## C12H10Cl2CuI2O5 in P-1
ML-r2SCAN+rVV10 results
enthalpy of formation: -0.3 eV/atom

## amorphous P<sub>77</sub>Si<sub>23</sub>
ML-r²SCAN results
remark: a learned potential made the glass
gravimetric density: 2.9 g cm⁻³

## Rh in Fm-3m, dilute-limit Te incorporation
ML-r²SCAN results
solution energy E<sub>sol</sub> (elemental solute reference): 0.4 eV

## SnGa<sub>2</sub>Fe in P4<sub>2</sub>/mnm
ML-r²SCAN results
enthalpy of formation: 0.1 eV/atom

## Pb<sub>4</sub>Rh<sub>15</sub>S<sub>5</sub> in R-3m
ML-r²SCAN results
estimated electronic band gap: 0.0 eV

## Sn3LaBi3 in R3c
ML-HSE results
estimated electronic band gap: 0.0 eV

## VAgO<sub>2</sub>F<sub>2</sub>(191) slab in Cmmm
ML-r²SCAN results
ionization energy: 7.0 eV

## Gd3Cu2Sn2N3 in I4/mmm
ML-r²SCAN results
bulk modulus B: 109 GPa

## amorphous HfO<sub>2</sub>-Al<sub>2</sub>O<sub>3</sub>-SiO<sub>2</sub> (17 mol% Al<sub>2</sub>O<sub>3</sub> and 8.2 mol% SiO<sub>2</sub>, balance HfO<sub>2</sub>)
ML-r2SCAN with HSE06's shift results
remark: a learned potential made the glass; this method failed a lab check
estimated E<sub>g</sub> (Tauc): 5.7 eV

## Ga3Be on amorphous SiO2
ML-r²SCAN results
remark: a learned potential made the glass
W<sub>sep</sub> (unrelaxed): 0.4 J m⁻²

## Re(0001)/berlinite-structured AlPO<sub>4</sub>(10−12) interface
ML-r2SCAN+rVV10 with HSE06 band edges results
n-type Schottky barrier: 2.9 eV

## Mn2AlB in P-6m2, (11-22) surface
ML-r²SCAN results
WF: 4.3 eV